Surrogate-model predictions

| Compound | Space group | System | Functional | Remark | Result |
|---|---|---|---|---|---|
| MoS$_{2}$ | P6$_{3}$/mmc | H$_\text{i}$ migration, bulk 2H, charge state -1 | surrogate HSE06 | - | migration barrier 0.79 eV |
| α-quartz O$_{2}$Si | P3$_{2}$21 | S atom occupying an O lattice site neighboring a Lu atom occupying a Si lattice site (S$_\text{O}$–Lu$_\text{Si}$) | ML-HSE06 | shallow levels aren't counted | trap depth E$_{c}$ − E$_{t}$ (2+/+) 6.43 eV |